Output of a DFT surrogate for real and hypothetical materials (not calculations).

We ran ML-r2SCAN on Ta3N5 (Cmcm) and found that its electronic permittivity is 9.4.